Formula; Space group; Method; E_f [eV atom⁻¹]
LaMoN3; R-3c; ML-DFT (r2SCAN); -1.05